MgTiO3 (10-14) (R-3)/GeSe2 (010) (Ibam) interface | ML-r²SCAN+rVV10 (remark: this method failed a lab check) | work of separation 0.31 J/m²